At the ML model of the study of adsorption in HSE06 (starting from r2SCAN's structures) level, the (0001) surface of FrAg3S2 in P-3m1 shows a H adsorption energy (HSE06) of 1.36 eV. At the ML model of the study of adsorption in HSE06 (starting from r2SCAN+rVV10's structures) level, a (010) slab of Al2 Mg1 N4 Sn1 in Pmn21 shows an O adsorption energy (HSE06) of 1.93 eV. At the ML-r²SCAN level, a (11-20) slab of B6 O15 W4 in R3 shows a r2SCAN-calculated adsorption energy E_ads for OH of -1.37 eV. At the ML model of the study of adsorption in HSE06+D4 (starting from r2SCAN+rVV10's structures) level, a (111) slab of P10 Ra1 Si7 in P1 shows a ΔE_ads of S (HSE06-D4) of -1.01 eV. According to ML-BEEF-vdW, on RPBE's structures, a (102) slab of Ge1 Si3 V2 in Amm2 has a S adsorption energy (BEEF-vdW) of -1.64 eV. According to an ML model of the study of adsorption in HSE06+D4 (starting from r2SCAN's structures), a (110) slab of Al1 P1 S1 Zn1 in Pmn21 has a HSE06-D4 adsorption energy of CO of -0.51 eV. According to an ML model of the study of adsorption in HSE06 (starting from r2SCAN's structures), a (111) slab of Bi3 Fe3 O11 in Pn-3 has a F adsorption energy (HSE06) of 1.10 eV. According to ML-RPBE, a (0001) slab of Hf2 In1 N1 in P63/mmc has a RPBE adsorption energy of N of -2.66 eV. At the ML model of the study of adsorption in HSE06 (starting from r2SCAN's structures) level, the (111) surface of GdNi2Sn in Fm-3m shows a H adsorption energy (HSE06) of -0.83 eV. At the ML model of the study of adsorption in HSE06+D4 (starting from r2SCAN's structures) level, a (0001) slab of Co2 Ir3 in R-3m shows a ΔE_ads of Cl (HSE06-D4) of -0.56 eV. At the ML model of the study of adsorption in HSE06+D4 (starting from r2SCAN's structures) level, a (100) slab of Pd1 Sb7 Zr3 in Pnma shows a HSE06-D4 adsorption energy of H2O of -0.89 eV. According to ML-RPBE, the (11-20) surface of FeZn in P63/mmc has a RPBE adsorption energy of O of -0.35 eV. According to an ML model of the study of adsorption in HSE06+D4 (starting from r2SCAN's structures), a (11-2) slab of Pt7 Te3 in C2/m has a ΔE_ads of O (HSE06-D4) of 1.77 eV. According to an ML model of the study of adsorption in HSE06 (starting from r2SCAN's structures), a (100) slab of Sb1 Se1 Si2 Zr2 in P4/nmm has a HSE06 adsorption energy of CO of -1.42 eV. At the ML model of the study of adsorption in HSE06 (starting from r2SCAN's structures) level, a (001) slab of Al1 Rh14 Ti1 in Cmmm shows a HSE06 adsorption energy of CO of -2.12 eV. At the ML model of the study of adsorption in HSE06 (starting from r2SCAN's structures) level, a (010) slab of As1 Pd1 V1 in Pnc2 shows a HSE06 adsorption energy of OH of -0.45 eV. At the ML-r²SCAN level, a (010) slab of As4 O3 Se3 in Pmc21 shows a DFT-r2SCAN adsorption energy of atomic oxygen of 1.96 eV. According to an ML model of the study of adsorption in HSE06 (starting from r2SCAN's structures), a (110) slab of Co3 Ti2 W1 in P4/mmm has a H adsorption energy (HSE06) of -1.06 eV. At the ML model of the study of adsorption in HSE06+D4 (starting from r2SCAN's structures) level, a (111) slab of La6 P2 Sn1 Te3 in C2/m shows a ΔE_ads of C (HSE06-D4) of 3.10 eV. At the ML-RPBE level, a (01-18) slab of Ni2 Pt1 Sr1 in R-3m shows a ΔE_CH3* (RPBE) of 0.46 eV. According to an ML model of the study of adsorption in HSE06 (starting from r2SCAN+rVV10's structures), the (210) surface of Cu3TaTe4 in P-43m has an O adsorption energy (HSE06) of 1.06 eV. According to ML-RPBE, the (2-1-11) surface of BiPt3AuO10 in P-31m has a RPBE adsorption energy of Cl of 0.02 eV. According to an ML model of the study of adsorption in HSE06+D4 (starting from r2SCAN+rVV10's structures), the (130) surface of GaIn4P5 in Imm2 has a ΔE_ads of O (HSE06-D4) of 0.66 eV. At the ML model of the study of adsorption in HSE06 (starting from r2SCAN's structures) level, a (112) slab of Ca1 Pt2 Zn3 in Pnma shows a N adsorption energy (HSE06) of 0.70 eV.